Surrogate-model predictions

With estimated r²SCAN+rVV10, we obtain for Cu(001) on AlF3(10−10) (rhombohedral trifluoride structure) (remark: this method failed a lab check: a work of adhesion's change between two substrates) a work of separation of 0.26 J/m².
With estimated r²SCAN+rVV10, we obtain for P21/c Co2Al9(101) on P6/mmm NbB2(0001) a work of separation of 4.57 J/m².